Output of a DFT surrogate

Calculations on tetragonal Rb2SeO2F4 (I4/m) with ML-DFT (r2SCAN) yield a predicted band gap of 4.28 eV.

Calculations on monoclinic Mg2NiGa6 (C2/m) with ML-DFT (r2SCAN) yield a predicted band gap of 0.00 eV.

With ML-r²SCAN+U+rVV10, we obtain for monoclinic LiMnCl3 (C2/m) a predicted band gap of 4.45 eV.

With ML-DFT (r2SCAN), we obtain for tetragonal Co5ZnB2 (I4/mcm) a predicted band gap of 0.00 eV.